# A fitted model's guesses for known or invented materials

With ML-DFT (r2SCAN), we obtain for VAu2 on AlSb(001) an interfacial energy of 0.4 J m⁻².